Values estimated by a neural network (not first-principles results):

When V(110) on SiC(110) (zinc blende structure) is calculated with ML-r2SCAN+rVV10 with HSE06 band edges, the electron injection barrier is 0.51 eV. We ran ML-r²SCAN on K(H₃PO₄)(H₂PO₄) (P2₁/c) and found that its lattice contribution to the thermal conductivity at 300 K (directional average, single isotope per element, r2SCAN + BTE) is 0.96 W/m·K.